Surrogate-model predictions

We ran ML-estimated HSE06 on the Ta_B-Cl_i complex in bulk hexagonal BN and found that its Fermi-level-dependent binding energy at mid-gap is 2.02 eV.
We ran surrogate HSE06 on a vacant Ga site as a nearest neighbour of interstitial O in α-GaN (remark: shallow levels aren't counted) and found that its -1/-2 charge-state transition energy above the VBM is 2.36 eV.